README: all listed values are machine-learned estimates of what the stated method would give and should not be cited as calculations or measurements. Some random noise has been added.

The ML-estimated HSE06 hybrid DFT value of the binding energy E$_{b}$ (neutral defects, positive means attraction) for a titanium-for-indium substitution complexed with a bromine-for-arsenic substitution in CuAu-I ordered InGaAs2 (P-4m2, #115, an ordered alloy) is 0.60 eV.
When an interstitial Hf atom sitting between the a-Al₂Si₂O₇ film and the Ge(001) surface (remark: an idealized interface; a learned potential made the glass) is treated with ML-estimated r2SCAN meta-GGA, the segregation energy (final minus initial energy as the dopant leaves the semiconductor interior for the best interface site) is -4.9 eV.
ML-estimated HSE06 hybrid DFT | the C_P-Zn_i complex in zinc-blende GaP | binding energy of the complex (neutral defects, > 0 is attractive) | about 1.9 eV
Turning to a substitutional P atom placed at the Hf₃Ge₂ (U3Si2 type)-on-Si(001) interface (remark: an idealized interface), the ML-estimated r2SCAN meta-GGA interfacial dopant segregation energy amounts to -1.1 eV.
Our ML-estimated HSE06 hybrid DFT estimate of the pair binding energy for neutral defects (> 0 is attractive) for a defect pair of germanium-site oxygen and silicon-site phosphorus in zinc-blende SiGe (ordered alloy phase) is 1.27 eV.
Going by ML-estimated HSE06 hybrid DFT, the binding energy of the complex for neutral defects (positive means attraction) for Mn substituting for Si next to vanadium substituting for Si in zincblende SiGe (compositionally ordered alloy) should be 1.42 eV.
System: a film of Nb(110) on polar orthorhombic hafnia-structured ZrO₂(100) with 2.6e14 Mn atoms per square centimetre at the interface (remark: this method failed a lab check: a work of adhesion's change between two substrates); functional: ML-estimated r²SCAN+rVV10; work of adhesion (energy per area to part the interface into relaxed surfaces, leaving the impurity where the energy is lower): 2.4 J/m2.
The ML-estimated r2SCAN meta-GGA functional places the segregation energy (final minus initial energy as the dopant leaves the semiconductor interior for the best interface site) for an extra S atom between lattice sites placed at the Ir₂Si-on-Si(110) interface (remark: an idealized interface) at -2.0 eV.
Density functional theory with ML-estimated r2SCAN meta-GGA puts the film-substrate work of separation (including relaxation, with the impurity remaining on the surface where it is more stable) for the CuAu(101)/4H-structured SiC(112̄0) junction incorporating 6.5e14 Mn atoms per square centimetre (remark: not checked against measurements) at 2.2 J/m2.
Turning to one Pd atom in an interstitial position at the buried interface of PdCoO₂ (delafossite)-covered Si(111) (remark: an idealized interface), the ML-estimated r2SCAN meta-GGA interface segregation energy amounts to -1.1 eV.
ML-estimated r2SCAN meta-GGA work of separation after relaxation for a film of NiAl(110) on YF₃(010) with O at a dose of 3.6e14 cm^-2 at the interface (remark: not checked against measurements): 0.58 J/m2.
In this work, the binding energy (neutral defects, > 0 is attractive) for In-site B paired with Ga-site Ta (B_In–Ta_Ga) in InGaZnO4 (P2/m, no. 10, ordered alloy phase) at the ML-estimated HSE06 hybrid DFT level is about 0.83 eV.
[ML-estimated HSE06 hybrid DFT] The Eb (neutral defects, positive means attraction) for the vacancy–Cu complex (V_C–Cu_i) in 4H-SiC (P63mc) is about 3.6 eV.
Result for Pd(111) in contact with polar orthorhombic hafnia-structured HfO₂(110) across an interface containing 6.8 P atoms per square nanometre (remark: this method failed a lab check: a work of adhesion's change between two substrates), ML-estimated r²SCAN+rVV10 level, relaxed film-substrate work of separation: about 1.0 J/m2.
If you need the binding energy (positive if they attract) (between neutral defects) for Ag_i–Fe_Si in elemental silicon (Si), ML-estimated HSE06 hybrid DFT gives 2.68 eV.
The minimum segregation energy (interface minus semiconductor interior, at the most favourable site) for Ru at an interstitial site at the interface between a-Al₂Hf₂O₇ and Si(001) (remark: an idealized interface; a learned potential made the glass), according to ML-estimated r2SCAN meta-GGA, is about -0.92 eV.
